# Machine-learning estimates for possibly hypothetical materials (not calculations)

ML-r²SCAN predicts that amorphous Si55La38Mg7 oxide (remark: a learned potential made the glass) has a formation energy of -3.3 eV/atom.
ML-r2SCAN on a learned potential's paths predicts that vacancy-mediated Sc self-diffusion in scandium pyrosilicate (C2/m, No. 12) (ion charge: 3, path: the easiest) has a migration energy barrier of 1.8 eV.